Estimated by a model fitted to DFT

Q: What does ML-predicted HSE06 give for a defect pair of substitutional O on the S site and substitutional Sn on the Mo site in 2H-molybdenum(IV) sulfide?
A: The binding energy (positive = bound) for neutral pair from neutral constituents is 0.25 eV.

Q: What does estimated HSE06 give for a defect pair of substitutional C on the O site and substitutional Ge on the Zr site in zircon-type ZrSiO4 (remark: shallow levels aren't counted)?
A: The trap level Et − Ev (0/1-) is 3.57 eV.

Q: What does ML-HSE06 give for B on Ga's site next to interstitial Be in zinc-blende GaAs in F-43m?
A: The binding energy (positive = bound) for B(Ga)× + Be(i)× → (B(Ga)–Be(i))× is 0.67 eV.

Q: What does ML-estimated HSE06 give for Fe diffusing interstitially in rhombohedral yttrium oxyfluoride (q = +2)?
A: The migration barrier is 2.19 eV.